# Estimates from a network trained on simulations for known or invented materials (not simulated directly)

ML-r²SCAN run on La2Fe12Sb (space group P6222, #180) finished: 650 nm reflectance = 56.4 %